Estimates from a network trained on simulations for materials that may not exist (not first-principles results)

With ML-r2SCAN+rVV10, we obtain for MgCdHg2S4 (magnesium cadmium mercury sulfide) (space group P2_1, No. 4) an energy of formation of -0.70 eV/atom. With ML-r2SCAN, we obtain for intermetallic Gd2Re3Ga5 (space group P4/mnc, No. 128) an energy of formation of -0.38 eV/atom.